Task: estimate the ML-hybrid DFT (HSE06) result for Au<sub>4</sub>CsRb<sub>3</sub> (space group Pmm2).
Answer: estimated energy gap 0.11 eV